The following values are all machine-learning estimates of the named functional's results, rather than calculations or measurements. Some random noise has been added.

Turning to an interface holding N at 2.43 monolayer coverage between Bi(0001) and V-ended VB2(0001) (aluminium diboride structure) (remark: not checked against measurements), the ML-r2SCAN separation energy per unit area (after relaxation, impurity kept on the side that minimizes the energy) amounts to about 0.2 J/m2.
The ML-r2SCAN+rVV10 work of separation (relaxed, with the impurity staying on whichever surface gives the lower energy) for TiN(001) deposited over B impurities at 1.0e15 cm⁻² on rutile-type OsO2(110) (remark: this method has passed no lab check, and failed one on pairs that react) is 2.5 J/m².
If ML-r2SCAN+rVV10 is used for Pb(001) bonded to β-YF3-type YF3(001) with Mn at a coverage of 1.80 ML in between (remark: this method failed a lab check: a work of adhesion's change between two substrates), the resulting relaxed separation energy per unit area is about 0.8 J/m².
For the relaxed work of separation (cost per unit area of detaching the film, with the impurity on the more favourable face) of an interface holding a sheet density of 1.0e15 Cl atoms per cm² between Bi(0001) and W-ended WC(0001) (tungsten carbide structure) (remark: not checked against measurements), ML-r2SCAN yields about 0.1 J/m2.
For the Sn(100)/Nb-ended Nb2AlC(0001) (211 MAX structure) junction incorporating S impurities at 6.0e14 cm⁻² (remark: not checked against measurements), the ML-r2SCAN relaxed separation work is 0.4 J/m².
The table lists the ML-r2SCAN relaxed film-substrate work of separation for an interface holding an amount of C equivalent to 0.11 ML between Al(111) and B-ended aluminium diboride-type TaB2(0001) (remark: not checked against measurements) as 1.84 J/m2.
The value we adopt for the ML-r2SCAN+rVV10 relaxed work of adhesion of the interface between Sb(0001) and A-type sesquioxide-type La2O3(0001) containing a sheet density of 4.2e14 Cl atoms per cm² (remark: this method failed a lab check: a work of adhesion's change between two substrates) is about 0.3 J/m2.
In the ML-r2SCAN description of fluorite-type CaF2(111) coated with Cr(110), with H at a dose of 1.2e15 cm^-2 at the boundary (remark: not checked against measurements), the relaxed work of separation is about 0.22 J/m².
ML-r2SCAN+rVV10 puts the relaxed separation energy per unit area for CuZn(110)/Co2Si-type Ni2Si(210) with 5.6e14 B atoms per square centimetre between film and substrate (remark: this method has passed no lab check, and failed one on pairs that react) at about 2.9 J/m2.
Within ML-r2SCAN, the film-substrate work of separation (including relaxation, with the impurity remaining on the surface where it is more stable) for the Ni(111)/Y2O3(110) (bixbyite structure) interface with Zr impurities at 5.1e14 cm⁻² (remark: not checked against measurements) comes to 2.6 J/m².
When Co(0001) bonded to WO3(001) (monoclinic tungsten trioxide structure) with F at 12.9 atoms per nm² in between (remark: not checked against measurements) is treated with ML-r2SCAN, the relaxed interfacial work of separation is 0.02 J/m².
Based on ML-r2SCAN, the relaxed interfacial work of separation for Sr(111) on N-ended ε-Fe2N-type Ta2N(-12-11) with a sheet density of 2.9e14 C atoms per cm² between them (remark: not checked against measurements) is estimated at 1.79 J/m².
Evaluating the relaxed work of separation (cost per unit area of detaching the film, with the impurity on the more favourable face) for the Zn(0001)/Al-ended 211 MAX-type Ti2AlC(0001) stack with a sheet density of 1.2e15 Mn atoms per cm² between the layers (remark: not checked against measurements) with ML-r2SCAN gives 3.38 J/m2.
For Zn(0001) on β-gallia-type Ga2O3(100) with O at an areal density of 12.3 nm^-2 where the two meet (remark: not checked against measurements), the film-substrate work of separation (including relaxation, with the impurity remaining on the surface where it is more stable) expected from ML-r2SCAN is 0.3 J/m2.
Modelling the RuAl(110)/LaScO3(001) (orthorhombic perovskite structure) junction incorporating B at an areal density of 6.4 nm^-2 (remark: not checked against measurements) with ML-r2SCAN, one finds that the relaxed work of separation is about 2.01 J/m².
The value we adopt for the ML-r2SCAN+rVV10 relaxed separation work (lower of the values for leaving the impurity on the film or on the substrate) of Ag(001) in contact with rhombohedral MoB2-type MoB2(10-14) across an interface containing 4.3 O atoms per square nanometre (remark: this method has passed no lab check, and failed one on pairs that react) is about 1.74 J/m².
Our ML-r2SCAN estimate of the relaxed separation work (lower of the values for leaving the impurity on the film or on the substrate) for CoAl(110) on MoB2(10-14) (rhombohedral MoB2 structure) with 7.1 atoms/nm² of N where the two meet (remark: not checked against measurements) is about 2.55 J/m².
